| Crystal | Space group | Functional | Remark | Predicted electronic band gap [eV] |
|---|---|---|---|---|
| PrCoAs2 | P4/nmm | ML-HSE06 | 4f levels left out | 0.00 |
| Be(NH3)4Br2 | C2/m | ML-HSE06 | - | 5.55 |
| Lu1 O3 Si1 | P21/m | ML-HSE06 | - | 4.07 |
| As2 F1 Sr3 | Imma | ML-HSE06 | - | 0.72 |
| Fe3 Ge1 Nb8 O24 | P1 | ML-HSE06 | - | 1.97 |
| Ag12 Nb1 Ta3 Te16 | P1 | ML-HSE06 | - | 1.34 |
| K1 Mg1 S2 Se1 Y1 | R3m | ML-DD-RSH-CAM with spin-orbit coupling | - | 3.84 |
| Ba2 Eu4 I15 K3 | P21/m | ML-HSE06 | - | 3.10 |
| Ce2CuTe4 | P21/m | ML-HSE06 | - | 0.00 |
| Ba3 Hf1 Mg1 N4 | Pnna | ML-HSE06 | - | 2.45 |
| La2 Mn1 N3 | Immm | ML-HSE06 | - | 0.18 |
| Li10 Mg4 O9 | C2/c | ML-HSE06 | - | 6.14 |